YCu₂ deposited on AlGaAs₂(001) was studied in ML-r2SCAN, where its interfacial energy σ equals -0.75 J m-2.

Within ML-r2SCAN, the (010) surface of Sc2CuGe4 (space group Cmcm) is found to have a workfunction of 4.35 eV.

Within ML-r2SCAN+rVV10, rhombohedral KZn₄As₂P(101̄4) surface (space group R3̄m, #166) is found to have an IP of 3.73 eV.

CaAl₂ deposited on SiGe(110) was studied in ML-r2SCAN, where its interfacial energy σ equals 0.43 J m-2.

tetragonal Tm₂Mg₂In(201) surface (space group P4/mbm, #127) was studied in ML-r2SCAN, where its workfunction equals 3.66 eV.

Within ML-r2SCAN+rVV10, a ZrSi2-type hafnium digermanide (001)/hexagonal tungsten carbide (101̄0) junction (remark: this method failed a lab check) is found to have a work of separation of 2.94 J m-2.

trigonal WMoC(21̄1̄1) surface (space group P31m, #157) was studied in ML-RPBE, where its DFT (RPBE) adsorption energy for H* equals -0.81 eV.

YCo3P2 (space group Pmmn) was studied in ML-r2SCAN, where its ω_p equals 2.27 eV.

Within ML-r2SCAN with HSE06 band edges, Pd₃B deposited on gallium nitride (0001) (remark: this method failed a lab check) is found to have an E_c − E_F at the interface of 1.22 eV.

Within ML-r2SCAN, a dilute solid solution of calcium in 3C-Ag is found to have an E_sol relative to the pure solute element of -0.38 eV.

orthorhombic Sr₄BiCrHf₄O₁₅ (space group Cmmm, #65) was studied in ML-r2SCAN+U, where its ΔE_f equals -3.35 eV atom⁻¹.

Within ML-r2SCAN, cubic UFe₄Sb₁₂ (space group Im3̄, #204) is found to have a hole eff. mass of 0.81 m_e.

Within ML-r2SCAN+rVV10, Pd5As3 (space group Pmmn) is found to have an ω_p of 3.69 eV.

Within ML-r2SCAN+rVV10, a cubic lanthanum hafnate (110)/monoclinic yttrium tantalate (010) junction (remark: this method failed a lab check) is found to have a work of separation of 0.90 J m-2.

pyrochlore La₂Zr₂O₇ was studied in ML-r2SCAN (remark: without LO-TO splitting), where its maximum zone-center phonon frequency (no LO-TO splitting) equals 735 cm-1.

orthorhombic ZnFe₃SiRu₂Rh₉ (space group Cmm2, #35) was studied in ML-r2SCAN, where its shear modulus G equals 108 GPa.

Within ML-r2SCAN, a neutral In-site vacancy (V_{In}) in orthorhombic Gd₃InSi (space group Cmmm, #65) (In-rich) is found to have a formation energy of 2.19 eV.

Within ML-r2SCAN+rVV10, amorphous ZrLaOxNy (Zr:La = 95:5, O:N = 61:39) (remark: a learned potential made the glass) is found to have a modulus of elasticity of 145 GPa.

Within ML-r2SCAN, AgRh4Te8 (space group C2/m) is found to have an ω_p of 2.27 eV.

monoclinic YCrO₄Br (space group C2/m, #12) was studied in ML-r2SCAN, where its electron band mass equals 2.39 m_e.

B2 ErMg(100)/orthorhombic strontium stannate (001) was studied in ML-r2SCAN+rVV10 with HSE06 band edges (remark: this method failed a lab check; 4f levels left out), where its E_c − E_F at the interface equals -0.37 eV.

Within ML-r2SCAN, tetragonal BaNd₂MgO₅(112) surface (space group I4/mcm, #140) (remark: 4f levels left out) is found to have an IP of 4.94 eV.

Migration of the Sn vacancy in cubic Nb₃Sn₂C (space group P4₁32, #213) (path: the easiest) was studied in ML-r2SCAN on a learned potential's paths, where its migration energy barrier equals 0.67 eV.

Ga(010) on CaF2(111) (fluorite structure) was studied in ML-r2SCAN+rVV10 with HSE06 band edges, where its E_c − E_F at the interface equals 3.90 eV.